Rb2PtC2(103) slab in P4122, no. 91, from the bulk band edges / ML-DFT (r2SCAN) / ionization energy 2.63 eV
Sr2Ga(PO4)(OH)4(312) slab in I-4, no. 82, from the bulk band edges / ML-hybrid DFT (HSE06) / ionization energy 7.48 eV
Sr2PdHfO6(11-1) slab in P21/c, no. 14, from the bulk band edges / ML-hybrid DFT (HSE06) / ionization energy 6.27 eV
CuAuF5(010) slab in P-1, no. 2, from the bulk band edges / ML-DFT (r2SCAN) / ionization energy 7.94 eV
Al2Zr2O7(100) slab in C2/m, no. 12, from the bulk band edges / ML-DFT (r2SCAN) / ionization energy 7.89 eV
Sr2CuGdO3Se in P4/nmm, (001) surface, from the bulk band edges / ML-DFT (r2SCAN) / ionization energy 3.87 eV
BiSF in P4/nmm, (101) surface, from the bulk band edges / ML-hybrid DFT (HSE06) / ionization energy 6.38 eV
Al(SO4)Cl(11-2) slab in P21/c, no. 14, from the bulk band edges / ML-hybrid DFT (HSE06) / ionization energy 9.74 eV
LaTi2(AsO4)3(11-26) slab in R-3c, no. 167, from the bulk band edges / ML-hybrid DFT (HSE06) / ionization energy 7.29 eV
Na3Sr10Ca15Ag2O30(111) slab in C2/m, no. 12, from the bulk band edges / ML-DFT (r2SCAN) / ionization energy 3.39 eV
Sr2InAlO5(011) slab in Imma, no. 74, from the bulk band edges / ML-hybrid DFT (HSE06) / ionization energy 4.60 eV
AgCaPO4(11-2) slab in C2/m, no. 12, from the bulk band edges / ML-r²SCAN+U / ionization energy 6.11 eV
AsOF3(10-2) slab in P21/m, no. 11, from the bulk band edges / ML-r²SCAN+rVV10 / ionization energy 9.95 eV
Zn4H8K2N4NiO10(10-1) slab in P21/c, no. 14, from the bulk band edges / ML-hybrid DFT (HSE06) / ionization energy 5.89 eV
In(OH)3 in P63/m, (0001) surface, from the bulk band edges / ML-hybrid DFT (HSE06) / ionization energy 6.94 eV
Ca2TiO4(101) slab in Imma, no. 74, from the bulk band edges / ML-hybrid DFT (HSE06) / ionization energy 4.26 eV